Throughout this document, values are a machine-learned model's estimates of what the named functional would produce, not calculations or measurements. Some random noise has been added.

For a film of Ti(0001) on niobium monoxide-type NbO(110) with C at a dose of 7.3e14 cm^-2 at the interface (remark: this method has passed no lab check, and failed one on pairs that react), we find the ML-predicted r2SCAN+rVV10 relaxed interfacial work of separation to be about 3.84 J/m2.
In ML-predicted r2SCAN+rVV10, the work of adhesion (energy per area to part the interface into relaxed surfaces, leaving the impurity where the energy is lower) associated with Sn(100) on NbC(001) (rock salt structure) with an amount of Al equivalent to 0.67 ML between them (remark: this method has passed no lab check, and failed one on pairs that react) is 1.6 J/m2.
In the case of the In(101)/Hf-ended SrHfO3(101) (orthorhombic perovskite structure) interface with H at a dose of 1.4e15 cm^-2 (remark: this method failed a lab check: a work of adhesion's change between two substrates), the separation energy per unit area (after relaxation, impurity kept on the side that minimizes the energy) from ML-predicted r2SCAN+rVV10 is 0.5 J/m2.
At the ML-predicted r2SCAN level, the relaxed work of separation (cost per unit area of detaching the film, with the impurity on the more favourable face) for Au(001) in contact with rhombohedral MoB2-type MoB2(10-14) across an interface containing 5.7 O atoms per square nanometre (remark: not checked against measurements) is 0.7 J/m2.
The relaxed film-substrate work of separation obtained with ML-predicted r2SCAN for MgO(001) (rock salt structure) coated with Ni(001), with C at 10.1 atoms per nm² at the boundary (remark: not checked against measurements) is 0.27 J/m².
Note on In(101)/lithium niobate-type LiNbO3(11-20) with 1.2e15 B atoms per square centimetre between film and substrate (remark: not checked against measurements): work of separation (relaxed separated slabs minus the joined interface, per unit area, with the impurity on its preferred side) with ML-predicted r2SCAN is 0.33 J/m2.
The entry for Ru(0001) on tugarinovite-type MoO2(100) with 9.7 F atoms per square nanometre where the two meet (remark: this method has passed no lab check, and failed one on pairs that react) records the ML-predicted r2SCAN+rVV10 relaxed separation work as 1.5 J/m².
The ML-predicted r2SCAN number for the relaxed film-substrate work of separation of Ag(111) on α-MoB-type WB(112) with B at a coverage of 0.94 ML trapped beneath the film (remark: not checked against measurements) is 1.3 J/m2.
For Zn(0001) bonded to β-gallia-type Ga2O3(100) with Ti at an areal density of 8.5 nm^-2 in between (remark: this method failed a lab check: a work of adhesion's change between two substrates), the ML-predicted r2SCAN+rVV10 impurity-modified work of separation is about 1.99 J/m².
Modelling Bi(0001) bonded to La2O3(0001) (A-type sesquioxide structure) with a sheet density of 1.2e15 H atoms per cm² in between (remark: this method failed a lab check: a work of adhesion's change between two substrates) with ML-predicted r2SCAN+rVV10, one finds that the work of separation after relaxation is about 0.4 J/m2.
